Task: estimate the ML-HSE06 result for NiN2 [P21/m].
Answer: estimated energy band gap 0.20 eV

Q: What does ML-HSE06 give for Y2Sc4C3S3 [C2/c, monoclinic]?
A: The estimated energy band gap is 0.25 eV.

Task: estimate the ML-HSE06 result for NaRb2PaS4 [P2/m, monoclinic].
Answer: estimated energy band gap 2.69 eV

Q: What does ML-HSE06 give for HgSeS3 [P21]?
A: The estimated energy band gap is 2.43 eV.

Task: estimate the ML-HSE06 result for La3HfSb2F7 [R3m].
Answer: estimated energy band gap 0.88 eV

Task: estimate the ML-G0W0 with spin-orbit coupling result for Cu3PTe4 [Pmn21].
Answer: estimated energy band gap 0.33 eV

Task: estimate the ML-HSE06 result for Nb7Se4ReO32 [P1, triclinic].
Answer: estimated energy band gap 2.09 eV

Q: What does ML-HSE06 give for Sr2MgBe2O4 [Cm, monoclinic]?
A: The estimated energy band gap is 1.08 eV.

Q: What does ML-DD-r2SCANH with spin-orbit coupling give for AgCu2AlSe4 [Cm, monoclinic]?
A: The estimated energy band gap is 0.58 eV.

Task: estimate the ML-GW (G0W0 from r2SCAN) result for KNa2CuGe3Si [Pmn21, orthorhombic].
Answer: estimated energy band gap 1.32 eV

Task: estimate the ML model of an optimally tuned hybrid with spin-orbit coupling result for Y3CuGeSe7 [P63, hexagonal].
Answer: estimated energy band gap 2.30 eV

Task: estimate the ML-HSE06 result for PdAsO3 [Pnna, orthorhombic].
Answer: estimated energy band gap 2.11 eV